Na3La9O27Sc8 (space group P-62m) was studied in ML-r2SCAN meta-GGA, where its transverse acoustic velocity equals 3.43 km s⁻¹. Within ML-r2SCAN meta-GGA, RuZr2 (space group Cmcm) is found to have a transverse acoustic velocity of 2.82 km s⁻¹. TaTiAlCo2Ru (space group P21/m) was studied in ML-r2SCAN meta-GGA, where its transverse acoustic velocity equals 3.41 km s⁻¹. Within ML-r2SCAN meta-GGA, Nb6K5O18 (space group P1) is found to have a transverse acoustic velocity of 3.76 km s⁻¹. Within ML-r2SCAN+U, Ti2GeTaO8 (space group Cmmm) is found to have a transverse acoustic velocity of 4.37 km s⁻¹. Co2Fe12ZnGe5 (space group P4/mmm) was studied in ML-r2SCAN meta-GGA, where its transverse acoustic velocity equals 2.59 km s⁻¹. Within ML-r2SCAN meta-GGA, La2S4CuGe3 (space group P-4m2) is found to have a transverse acoustic velocity of 2.39 km s⁻¹. Within ML-r2SCAN meta-GGA, InRuLa2B (space group P4/mmm) is found to have a transverse acoustic velocity of 2.28 km s⁻¹. Within ML-r2SCAN meta-GGA, Nb2NiIrZn (space group C2/m) is found to have a transverse acoustic velocity of 2.47 km s⁻¹. Within ML-r2SCAN meta-GGA, NbRuSrO6 (space group P312) is found to have a transverse acoustic velocity of 2.98 km s⁻¹. Cu3PtPdDy3 (space group P-6) was studied in ML-r2SCAN meta-GGA, where its transverse acoustic velocity equals 1.70 km s⁻¹. SrMnRhGe2 (space group I-4m2) was studied in ML-r2SCAN meta-GGA, where its transverse acoustic velocity equals 2.74 km s⁻¹.